Estimates for ideal, clean interfaces

At the ML-r2SCAN+rVV10 level, a Cu(110) [Fm-3m]/W(100) [Im-3m] junction shows an interface separation energy of 4.37 J m-2.
According to ML-r2SCAN+rVV10, the Hf(0001)/InTaO4(010) interface (remark: this method failed a lab check: a work of adhesion's change between two substrates) has a work of interfacial separation per unit area of 3.33 J m-2.
According to ML-r2SCAN+rVV10, the Zn(0001)/LaPO4(001) interface (remark: this method failed a lab check: a work of adhesion's change between two substrates) has a work of interfacial separation per unit area of 0.45 J m-2.
According to ML-r2SCAN+rVV10, F-43m TiPtSn(110) on F-43m AlP(110) has an interface separation energy of 1.76 J m-2.
At the ML-r2SCAN+rVV10 level, a Th(100) [Fm-3m]/NdZn(100) [Pm-3m] junction shows an interface separation energy of 2.49 J m-2.
According to ML-r2SCAN+rVV10, a Ti3AlC(110) [Pm-3m]/Ni3P(100) [I-4] junction has an interface separation energy of 4.89 J m-2.
According to ML-r2SCAN+rVV10, a PtSe2(0001) [P-3m1]/CaZnF4(112) [I41/a] junction (remark: this method failed a lab check: work of separation) has an interface separation energy of 0.36 J m-2.
According to ML-r2SCAN+rVV10, a NdHg(111) [Pm-3m]/Cr3C(010) [Pnma] junction has an interface separation energy of 3.55 J m-2.
According to ML-r2SCAN+rVV10, a TaAs2(10-1) [C2/m]/La2O3(0001) [P-3m1] junction (remark: this method failed a lab check: work of separation) has an interface separation energy of 0.61 J m-2.
According to ML-r2SCAN+rVV10, an Ag(100) [Fm-3m]/Ba2SnO4(001) [I4/mmm] junction (remark: this method failed a lab check: work of separation) has an interface separation energy of 0.64 J m-2.
According to ML-r2SCAN+rVV10, R-3 Mo3Te4(11-20) on I4/mmm Ca4P2O(001) (remark: this method failed a lab check: work of separation) has an interface separation energy of 0.65 J m-2.
At the ML-r2SCAN+rVV10 level, a CaAgP(10-10) [P-62m]/SrHCl(001) [P4/nmm] junction shows an interface separation energy of 0.53 J m-2.